Estimated by a model fitted to DFT

[ML-HSE06] α-Al2O3 (R-3c), nearest-neighbor pair of Lu at an Al site and Ge replacing an Al atom (remark: shallow levels aren't counted): ε(-1/-3) referenced to the valence band edge = 7.45 eV
[estimated HSE06] crystalline InGaZnO4, with Ga and Zn ordered in rows, nearest-neighbour configuration of a vacancy left by a missing O atom and the B-on-Zn substitution (remark: shallow levels aren't counted): thermodynamic +3/+1 level above the valence band = 2.59 eV
[estimated HSE06] monoclinic HfO2, single As atom replacing O in the first coordination shell of Zr substituting for Hf (remark: shallow levels aren't counted): transition level above valence band (+2/+1) = 2.18 eV
[ML-HSE06] rutile TiO2 (P42/mnm), first-neighbour pair formed by Te substituting for O and one Mn atom in an interstitial position (remark: shallow levels aren't counted): (+8/+6) level measured from the valence band maximum = 0.66 eV
[ML-estimated HSE06] α-quartz SiO2, N on O's site next to interstitial O (remark: shallow levels aren't counted): E(0/-1) − E_VBM = 3.78 eV
[estimated HSE06] 4H-SiC (P63mc), Ti_Si-Fe_i pair (remark: shallow levels aren't counted): E(0/-1) − E_VBM = 2.92 eV
[surrogate HSE06] monoclinic ZrO2 (P21/c), Li in place of one Zr atom next to substitutional Nb on the Zr sublattice (remark: shallow levels aren't counted): (-3/-4) level measured from the valence band maximum = 5.07 eV
[ML-predicted HSE06] quartz-type GeO2, Hf substituting for Ge next to Na on the Ge site (remark: shallow levels aren't counted): ε(-2/-3) referenced to the valence band edge = 3.53 eV
[surrogate HSE06] β-Ga2O3, complex of substitutional Sr on the Ga sublattice and a Fe_i interstitial (remark: shallow levels aren't counted): ε(+2/+1) above the valence band maximum = 0.31 eV
[surrogate HSE06] wurtzite GaN, Mg_Ga-Y_Ga pair (remark: shallow levels aren't counted): transition level above valence band (0/-1) = 0.21 eV
[estimated HSE06] diamond cubic Si (Fd-3m), complex of substitutional Bi on the Si site and an interstitial Mn atom at nearest-neighbour separation (remark: shallow levels aren't counted): +1/0 thermodynamic level (from VBM) = 0.83 eV
[ML-estimated HSE06] rhombohedral LaAlO3, C on Al's site next to interstitial Mn (remark: shallow levels aren't counted): transition level above valence band (+1/0) = 4.13 eV
[ML-predicted HSE06] sphalerite (ZnS), extra Be atom between lattice sites in the first coordination shell of W substituting for Zn (remark: shallow levels aren't counted): +2/+1 level, VBM-referenced = 1.98 eV
[estimated HSE06] zinc-blende GaAs, N_i interstitial beside Te on the As site (remark: shallow levels aren't counted): +1/0 ionization level above the VBM = 0.18 eV
[surrogate HSE06] wurtzite AlN (P63mc), complex of manganese substituting for aluminum and selenium in place of one nitrogen atom (remark: shallow levels aren't counted): transition level for +3/+2 relative to the VBM = 0.08 eV
[ML-estimated HSE06] 2H-WSe2, Ti on W's site next to a vacancy of Se (remark: shallow levels aren't counted): transition level above valence band (-1/-2) = 0.79 eV
[ML-estimated HSE06] zinc-blende SiGe, Fe atom occupying a Si site next to Si on the Ge site, an ordered alloy (remark: shallow levels aren't counted): energy of the +1/0 transition above the valence band top = 0.03 eV
[ML-predicted HSE06] zinc-blende InP, substitutional antimony on the indium sublattice beside magnesium substituting for indium (remark: shallow levels aren't counted): transition level above valence band (+1/0) = 1.09 eV
[surrogate HSE06] C-type Y2O3, substitutional Cl on the O sublattice paired with Mo substituting for Y (remark: shallow levels aren't counted): 0/-1 charge-state transition energy above the VBM = 4.86 eV
[ML-estimated HSE06] orthorhombic Si2N2O, complex of Y substituting for Si and interstitial K at nearest-neighbour separation (remark: shallow levels aren't counted): location of ε(+1/0) above the valence band edge = 0.76 eV
[ML-estimated HSE06] bulk hexagonal BN, substitutional F on the N site in the first coordination shell of Sc substituting for B (remark: shallow levels aren't counted): +1/0 ionization level above the VBM = 3.23 eV
[ML-predicted HSE06] cubic Sc2O3 (Ia-3), single O vacancy and the Li interstitial side by side (remark: shallow levels aren't counted): transition level above valence band (+3/+2) = 3.26 eV
[ML-HSE06] β-Si3N4, Ba substituting for Si next to interstitial Na (remark: shallow levels aren't counted): (+2/+1) level measured from the valence band maximum = 0.14 eV
[estimated HSE06] zinc-blende GaSb (F-43m), one Si atom in place of a host Ga atom and the Br-on-Sb substitution on neighbouring sites (remark: shallow levels aren't counted): +1/-1 level, VBM-referenced = 0.64 eV
[ML-estimated HSE06] Hf0.5Zr0.5O2 in hafnia's polar orthorhombic form, with Hf and Zr in alternate (001) planes, Cu_Zr-W_Hf complex (remark: shallow levels aren't counted): position of the -1/-2 level above the VBM = 3.51 eV
[ML-estimated HSE06] wurtzite ZnO, complex of Cd on the Zn site and a Cu atom occupying a Zn site (remark: shallow levels aren't counted): ε(+1/0) referenced to the valence band edge = 0.37 eV
[ML-HSE06] hexagonal La2O3, C on the O sublattice immediately neighbouring Si occupying one La site (remark: shallow levels aren't counted): +1/0 level, VBM-referenced = 3.22 eV
[ML-estimated HSE06] ceria (CeO2), nearest-neighbour pair of interstitial Cr and N on the O sublattice (remark: shallow levels aren't counted): energy of the +7/+5 transition above the valence band top = 0.97 eV
[surrogate hybrid DFT (HSE06)] periclase (magnesia), N dopant on an O site complexed with interstitial vanadium (remark: shallow levels aren't counted): E(+1/0) - E_VBM = 4.73 eV
[ML-estimated HSE06] cuprite Cu2O, substitutional Br on the O site immediately neighbouring Mn on the Cu sublattice (remark: shallow levels aren't counted): +2/+1 level, VBM-referenced = 0.16 eV
[ML-HSE06] hafnon (HfSiO4), nearest-neighbor pair of lanthanum substituting for hafnium and substitutional carbon on the hafnium sublattice (remark: shallow levels aren't counted): ε(-3/-5) above the valence band maximum = 6.54 eV
[ML-predicted HSE06] diamond-cubic Ge (Fd-3m), interstitial C atom and Al on the Ge sublattice on neighbouring sites (remark: shallow levels aren't counted): ε(0/-1) referenced to the valence band edge = 0.45 eV